Estimated by a model fitted to DFT

Q: What does ML-predicted r²SCAN+rVV10 give for cubic La2Sn2O7(100) grown on cubic RbF(100)?
A: The work of separation is 0.41 J/m².

Q: What does ML-predicted r²SCAN+rVV10 give for Im-3m Mo(100) on Pm-3m Na3OCl(100) (remark: this method failed a lab check: work of separation)?
A: The work of separation is 2.28 J/m².

Task: estimate the ML-predicted r²SCAN+rVV10 result for cubic Pb(100) grown on hexagonal MnTe(0001) (remark: this method failed a lab check: work of separation).
Answer: work of separation 0.56 J/m²

Task: estimate the ML-predicted r²SCAN+rVV10 result for P-3m1 HfTe2(0001) on R-3m KDyS2(0001) (remark: this method failed a lab check: work of separation).
Answer: work of separation 0.28 J/m²

Q: What does ML-predicted r²SCAN+rVV10 give for hexagonal Re(0001) grown on tetragonal Ba2ZrO4(110) (remark: this method failed a lab check: work of separation)?
A: The work of separation is 1.45 J/m².

Q: What does ML-predicted r²SCAN+rVV10 give for cubic LuIr2(111) grown on hexagonal Tm(0001)?
A: The work of separation is 4.44 J/m².

Task: estimate the ML-predicted r²SCAN+rVV10 result for monoclinic In6S7(001) grown on cubic PbSe(111).
Answer: work of separation 0.29 J/m²

Q: What does ML-predicted r²SCAN+rVV10 give for P63/mmc V2AlC(0001) on P21/m NbSe3(001)?
A: The work of separation is 3.17 J/m².

Q: What does ML-predicted r²SCAN+rVV10 give for I41/amd Sn(110) on Fm-3m SrCl2(110) (remark: this method failed a lab check: work of separation)?
A: The work of separation is 0.29 J/m².

Q: What does ML-predicted r²SCAN+rVV10 give for cubic Co2FeSi(100) grown on monoclinic Gd3BiO3(100) (remark: this method failed a lab check: work of separation)?
A: The work of separation is 2.23 J/m².

Task: estimate the ML-predicted r²SCAN+rVV10 result for tetragonal Mo2B(101) grown on cubic C(111) (remark: this method failed a lab check: work of separation).
Answer: work of separation 5.79 J/m²

Q: What does ML-predicted r²SCAN+rVV10 give for hexagonal Hf2S(10-12) grown on orthorhombic Ca3VN3(001) (remark: this method failed a lab check: work of separation)?
A: The work of separation is 2.45 J/m².